Estimates, from a fitted model

For each compound: ML-estimated volume per atom [Å³ per atom]; ML-estimated enthalpy of formation from the elements [eV/atom]
P21/c Rb2Th7Te15, 35, -1.4